Machine-learning estimates, not calculations

crystal	space group	system	method	binding energy in the neutral charge state [eV]
HfO2	Pca21	1NN complex of K substituting for Hf with Sr on the Hf sublattice	estimated HSE06	0.43